Rough figures, taken from calculations and perturbed at random.

The predicted hole barrier from the lower sheet into the upper for 1L-InSe/1L-MoS<sub>2</sub> (remark: this method failed a lab check: barrier for holes), using approximate r2SCAN+rVV10 with HSE06 band edges, is about 0.41 eV.
If you need the hole barrier from the lower sheet into the upper for 1L-MoSTe/1L-MoSeTe (remark: this method failed a lab check: barrier for holes), approximate r2SCAN+rVV10 with HSE06 band edges gives 0.0 eV.
For 1L-WTe<sub>2</sub>/1L-TiNBr (remark: unreliable, as it has next to no gap; this method failed a lab check: barrier for holes), the hole barrier from the lower sheet into the upper at the approximate r2SCAN+rVV10 with HSE06 band edges level of theory is about -0.8 eV.
The approximate r2SCAN+rVV10 with HSE06 band edges functional places the hole barrier from the lower sheet into the upper for 1L-WTeSe/1L-BiTeCl (remark: unreliable, as it has next to no gap; this method failed a lab check: barrier for holes) at about -1.85 eV.
Going by approximate r2SCAN+rVV10 with HSE06 band edges, the hole barrier from the lower sheet into the upper for 1L-CaFI/1L-PtSSe (remark: this method failed a lab check: barrier for holes) should be about 0.74 eV.
Result for 1L-CH/1L-WS<sub>2</sub> (remark: this method failed a lab check: barrier for holes), approximate r2SCAN+rVV10 with HSE06 band edges level, hole barrier from the lower sheet into the upper: about -0.58 eV.
The table lists the approximate r2SCAN+rVV10 with HSE06 band edges hole barrier from the lower sheet into the upper for 1L-CF/1L-WS<sub>2</sub> (remark: this method failed a lab check: barrier for holes) as about 3.71 eV.
